crystal  method  remark  Young's modulus [GPa]
amorphous Ba61Al20Si19 oxide  ML-r2SCAN+rVV10  a learned potential made the glass  51.2
amorphous Nb47Ti33Zr20 oxide  ML-r2SCAN+rVV10  a learned potential made the glass  98
amorphous hafnium silicon aluminum oxide (Si/(Hf+Si+Al) = 0.33, Al/(Hf+Si+Al) = 0.05)  ML-r2SCAN+rVV10  a learned potential made the glass  113
amorphous Zr20Mg64Ta16  ML-r²SCAN  a learned potential made the glass; the modulus is about 15% above a fully relaxed glass's  59
amorphous C-Ni-Y (13 at.% Ni and 9 at.% Y, balance C, 2.351 g/cc)  ML-r2SCAN+rVV10  a learned potential made the glass  218
amorphous silicon barium lanthanum oxide (Ba/(Si+Ba+La) = 0.3, La/(Si+Ba+La) = 0.19)  ML-r2SCAN+rVV10  a learned potential made the glass  59
amorphous Co-Ni-Hf-Zr (21 at.% Ni, 20 at.% Hf and 13 at.% Zr, balance Co)  ML-r²SCAN  a learned potential made the glass; the modulus is about 15% above a fully relaxed glass's  119
amorphous Si62Ni27Zr11 oxynitride with 44% N  ML-r2SCAN+rVV10  a learned potential made the glass  133
amorphous indium tin tungsten oxide (Sn/(In+Sn+W) = 0.37, W/(In+Sn+W) = 0.14)  ML-r2SCAN+rVV10  a learned potential made the glass  104
amorphous silicon boron potassium oxide (B/(Si+B+K) = 0.37, K/(Si+B+K) = 0.06)  ML-r2SCAN+rVV10  a learned potential made the glass  41.2
amorphous Al63Sr28La9 oxide  ML-r2SCAN+rVV10  a learned potential made the glass  89
amorphous Hf51Ta46La3 oxide  ML-r2SCAN+rVV10  a learned potential made the glass  119
amorphous Co-Si-P (9 at.% Si and 4 at.% P, balance Co)  ML-r²SCAN  a learned potential made the glass; the modulus is about 15% above a fully relaxed glass's  161
amorphous silicon zinc boron oxide (Zn/(Si+Zn+B) = 0.4, B/(Si+Zn+B) = 0.17)  ML-r2SCAN+rVV10  a learned potential made the glass  63
amorphous tantalum silicon hafnium oxide (Si/(Ta+Si+Hf) = 0.19, Hf/(Ta+Si+Hf) = 0.14)  ML-r2SCAN+rVV10  a learned potential made the glass  89
amorphous Se-Zr-As-Si (21 at.% Zr, 16 at.% As and 16 at.% Si, balance Se)  ML-r2SCAN+rVV10  a learned potential made the glass  32.2
amorphous silicon phosphorus boron aluminum oxide (P/(Si+P+B+Al) = 0.23, B/(Si+P+B+Al) = 0.15, Al/(Si+P+B+Al) = 0.1)  ML-r2SCAN+rVV10  a learned potential made the glass  56
amorphous Co29Fe62B4Si5  ML-r²SCAN  a learned potential made the glass; the modulus is about 15% above a fully relaxed glass's  156
amorphous hafnium magnesium lanthanum oxide (Hf$_{0.87}$Mg$_{0.09}$La$_{0.04}$O$_{1.89}$)  ML-r2SCAN+rVV10  a learned potential made the glass  145
amorphous Ge-Se-Ga-As (26 at.% Se, 10 at.% Ga and 6 at.% As, balance Ge)  ML-r2SCAN+rVV10  a learned potential made the glass  59
amorphous silicon germanium magnesium oxide (Ge/(Si+Ge+Mg) = 0.17, Mg/(Si+Ge+Mg) = 0.12)  ML-r2SCAN+rVV10  a learned potential made the glass  66
amorphous Ca-Cu-Mg-B (35 at.% Cu, 8 at.% Mg and 6 at.% B, balance Ca)  ML-r²SCAN  a learned potential made the glass; the modulus is about 15% above a fully relaxed glass's  27.6
amorphous C37Cu63 at 3.468 g/cm³  ML-r2SCAN+rVV10  a learned potential made the glass  374
amorphous titanium tin aluminum tantalum oxide (Sn/(Ti+Sn+Al+Ta) = 0.34, Al/(Ti+Sn+Al+Ta) = 0.05, Ta/(Ti+Sn+Al+Ta) = 0.02)  ML-r2SCAN+rVV10  a learned potential made the glass  124
amorphous As70Ge20Ag10 oxide  ML-r2SCAN+rVV10  a learned potential made the glass  47.3
amorphous Sb38Si11Se51  ML-r2SCAN+rVV10  a learned potential made the glass  18.7
amorphous Ta40Ti34Al26 oxide  ML-r2SCAN+rVV10  a learned potential made the glass  109
amorphous boron indium oxide (B$_{0.54}$In$_{0.46}$O$_{1.5}$)  ML-r2SCAN+rVV10  a learned potential made the glass  81
amorphous silicon bismuth boron oxide (Bi/(Si+Bi+B) = 0.35, B/(Si+Bi+B) = 0.07)  ML-r2SCAN+rVV10  a learned potential made the glass  53
amorphous Si$_{0.247}$B$_{0.342}$N$_{0.411}$:H (27 at.% H, 2.170 g/cc)  ML-r2SCAN+rVV10  a learned potential made the glass  126
amorphous Te-Ge (9 at.% Ge, balance Te)  ML-r2SCAN+rVV10  a learned potential made the glass  19.0
amorphous hafnium strontium oxide (Hf$_{0.8}$Sr$_{0.2}$O$_{1.8}$)  ML-r2SCAN+rVV10  a learned potential made the glass  121